ordered CrSi1.75Sn0.25Ir in Pnma / ML-r²SCAN / shear modulus: 101 GPa
Y-Zr-Rh compound Y3ZrRh8 in R3m / ML-r²SCAN / shear modulus: 71 GPa
Cu2MgSnSeS3 in Cm / ML-r²SCAN / shear modulus: 26 GPa
Ba2B2O5 in P-1 / ML-r²SCAN / shear modulus: 18 GPa
scandium hafnium titanium nitride (Sc2Hf2TiN5) in I4/mmm / ML-r²SCAN / shear modulus: 189 GPa
NaTi(C2O4)2·5H2O in P2_1/m / ML-r²SCAN+U+rVV10 / shear modulus: 14 GPa
hafnium thallium chromium oxide (Hf2TlCr4O14) in Pm / ML-r²SCAN+U / shear modulus: 37 GPa
RbLi18NbB2O14 in P2/c / ML-r²SCAN+rVV10 / shear modulus: 46 GPa
As8Cu9 in R-3m / ML-r²SCAN+rVV10 / shear modulus: 26 GPa
gold tantalum fluoride (Au2TaF3) in Cm / ML-r²SCAN / shear modulus: 16 GPa
lanthanum chromium boride (LaCr4B) in P6/mmm / ML-r²SCAN / shear modulus: 60 GPa
Sr2MgSi2GeTe2N4 in P3 / ML-r²SCAN / shear modulus: 31 GPa
Ca9Ga12Cu3Au4 in I4/mmm / ML-r²SCAN / shear modulus: 35 GPa
Mn4PdPt3 in I4/mmm / ML-r²SCAN / shear modulus: 88 GPa
Ca-Sc-Ag-Pd compound CaSc11Ag3Pd2 in P6_3/mmc / ML-r²SCAN / shear modulus: 28 GPa
Pt3CuSn in C2/m / ML-r²SCAN / shear modulus: 54 GPa